# Neural-network predictions for real and hypothetical materials (not simulated directly)

ML-r²SCAN run on ZrAcGe2 (P4/nmm, #129) finished: visible light transmission (VLT) through a 10 nm film = 28 %
ML-r²SCAN run on MgZrNi2Sb2 (I-42d) finished: maximum longitudinal piezoelectric voltage coefficient g33* = 5 mV m/N